Compound; Space group; Functional; Birefringence in the long-wavelength limit
Rb2GaH2F3; Cmmm; ML-r2SCAN shifted to the HSE06 gap; 0.039
Na2ZrSe2S; C2/m; ML-r2SCAN shifted to the HSE06 gap; 0.205